{"compound": "AgCo4InSe8", "space_group": "F-43m, cubic", "system": "neutral Se vacancy, at the Se-rich extreme", "method": "ML-r²SCAN+rVV10", "ΔEf [eV]": 2.36}
{"compound": "Sr2MgO2Br2", "space_group": "I4/mmm", "system": "(001) surface", "method": "ML-r²SCAN+rVV10", "specific surface energy [J/m²]": 0.16}
{"compound": "AgMg(110) on ZrSiO4(100) (zircon structure)", "method": "ML-r²SCAN+rVV10 with HSE06 band edges", "electron barrier height [eV]": 1.40}
{"compound": "wurtzite-stannite CdCu2S4Si", "system": "substitutional F impurity at the S site", "method": "ML-DFT-HSE06", "remark": "further charges may be stable", "acceptor ionization energy (−1/0) [eV]": 1.91}
{"compound": "amorphous BCH (atomic ratio B:C:H = 18:16:66, 2.179 g/cc)", "method": "ML-r²SCAN+rVV10", "remark": "a learned potential made the glass", "formation energy [eV atom⁻¹]": -0.08}
{"compound": "CrGa4Mn6O18 (110) surface", "space_group": "P4332, cubic", "method": "ML-r²SCAN+U", "IP [eV]": 6.12}
{"compound": "largely disordered AuHf on amorphous Al2O3", "method": "ML-DFT-r2SCAN", "remark": "a learned potential made the glass", "W_sep (unrelaxed) [J/m²]": 3.37}
{"compound": "FNb2S7Ta", "space_group": "I-4, tetragonal", "method": "ML-DFT-r2SCAN", "effective mass of electrons [m₀]": 1.04}
{"compound": "Cs3SbOS3", "space_group": "R3c", "method": "ML-r²SCAN+rVV10", "E_form [eV atom⁻¹]": -1.29}
{"compound": "InxAl1−xAs (x = 0.3125)/InxAl1−xP (x = 0.5), coherently strained to (001)-oriented InP", "method": "ML-HSE06+SOC", "remark": "this method failed a lab check", "conduction band offset (In0.5Al0.5P relative to In0.3125Al0.6875As) [eV]": -0.19}
{"compound": "Cl3I2Pb (100) surface", "space_group": "P-1, triclinic", "method": "ML-r²SCAN+rVV10", "specific surface energy [J/m²]": 0.16}
{"compound": "amorphous Al–As–Se (6 at.% Al, 18 at.% As and 76 at.% Se)", "method": "ML-DFT-r2SCAN", "remark": "a learned potential made the glass", "ε(0)": 9.8}
{"compound": "La0.5Bi0.5Al0.25Sc0.75O3/NaTaO3, coherently strained to (001)-oriented AgTaO3", "method": "an ML model of a dielectric-dependent hybrid+SOC", "remark": "this method failed a lab check", "conduction band offset (NaTaO3 relative to La0.5Bi0.5Al0.25Sc0.75O3) [eV]": -0.33}
{"compound": "Zn(0001) on SrO(110) (rock salt structure)", "method": "ML-r²SCAN+rVV10 with HSE06 band edges", "electron barrier height [eV]": 1.46}
{"compound": "Co11EuFO29S6", "space_group": "P1, triclinic", "method": "ML-HSEsol", "estimated bandgap energy [eV]": 1.94}
{"compound": "CoGeNd (100) surface", "space_group": "P4/nmm, tetragonal", "method": "ML-DFT-r2SCAN", "specific surface energy [J/m²]": 1.41}
{"compound": "CuH25C34SN14", "space_group": "Ama2, orthorhombic", "method": "ML-DFT-r2SCAN", "mean linear CTE at room temperature [×10⁻⁶ K⁻¹]": 19.0}
{"compound": "MgSc3H6", "space_group": "P-31m", "method": "ML-DFT-r2SCAN", "resistivity ρ at 300 K [micro-ohm cm]": 40.0}
{"compound": "C3H9F6Se3O2V2", "space_group": "P2221", "system": "neutral C vacancy, C-rich", "method": "ML-r²SCAN+U+rVV10", "ΔEf [eV]": 0.57}
{"compound": "amorphous Y44Sc29Si27 oxynitride with 25% N", "method": "ML-DFT-HSE06", "remark": "a learned potential made the glass", "estimated energy gap including band tails [eV]": 4.11}
{"compound": "CrLi8O6", "space_group": "P63cm, hexagonal", "method": "ML-DFT-r2SCAN", "G-modulus [GPa]": 53}
{"compound": "AlAs1−xSbx (x = 0.0625)/ZnSe1−xTex (x = 0.625), coherently strained to (110)-oriented GaAs", "method": "ML-HSE06+SOC", "remark": "this method failed a lab check", "valence band offset (AlAs0.9375Sb0.0625 relative to ZnSe0.375Te0.625) [eV]": -0.27}
{"compound": "Ga2SnTe", "space_group": "I-42d, tetragonal", "system": "substitutional Zn impurity at the Ga site", "method": "an ML model of the study of a defect (r²SCAN, against HSE06's band edges)", "remark": "further charges may be stable", "ΔHf of the defect at EF = E_VBM + Eg/2 in its most favorable growth limit [eV]": 0.38}
{"compound": "ScGe2 (010)/SiGe (110) stack", "method": "ML-r²SCAN+rVV10 with HSE06 band edges", "remark": "this method failed a lab check", "electron barrier height [eV]": 0.77}
{"compound": "BSb", "space_group": "F-43m", "system": "(110) surface", "method": "ML-r²SCAN+rVV10", "IP [eV]": 4.88}
{"compound": "Hg0.4375Zn0.5625Te/CdS0.6875Te0.3125 on GaSb(110)", "method": "ML-HSE06+SOC", "remark": "this method failed a lab check", "conduction band offset (CdS0.6875Te0.3125 relative to Hg0.4375Zn0.5625Te) [eV]": -0.43}
{"compound": "a-Lu2Mg2O5 deposited on GaSb", "method": "ML-r²SCAN with hybrid band edges", "remark": "a learned potential made the glass; this method failed a lab check", "conduction band offset (CBO, Lu2Mg2O5 minus GaSb) [eV]": 2.12}
{"compound": "amorphous Ag34S45Te21", "method": "ML-r²SCAN+rVV10", "remark": "a learned potential made the glass", "formation energy [eV atom⁻¹]": 0.02}
{"compound": "BiPdSc (210) surface", "space_group": "Pnma, orthorhombic", "method": "ML-RPBE", "RPBE-calculated nitrogen adsorption energy ΔE_N* [eV]": -0.11}
{"compound": "a-HfO2 with a crystalline ZrNbC2 metal gate", "method": "ML-DFT-r2SCAN", "remark": "a learned potential made the glass; this method failed a lab check", "Φm,eff [eV]": 4.04}
{"compound": "Sb (01-12)/monolayer GeS", "method": "ML-r²SCAN+rVV10 with HSE06 band edges", "remark": "this method failed a lab check", "electron barrier height [eV]": 1.14}
{"compound": "CrF8Ga2Ti", "space_group": "P-1, triclinic", "method": "ML-r²SCAN+U+rVV10", "G-modulus [GPa]": 21.9}